Machine-learning estimates (not first-principles results):

With ML-r²SCAN, we obtain for the (113) surface of ThAl12Ni5Rh9 (P4/mmm) a surface formation energy of 2.0 J/m2.

Calculations on Ba4NaP3(0 1 0) (Cmcm, orthorhombic) with ML-r²SCAN yield a surface formation energy of 0.5 J/m2.

Calculations on the (11-2) surface of Hf7TeO16 (P1) with ML-r²SCAN yield a surface formation energy of 1.1 J/m2.

Calculations on the (121) surface of Ba3In4Bi4 (Immm) with ML-r2SCAN+rVV10 yield a surface formation energy of 0.5 J/m2.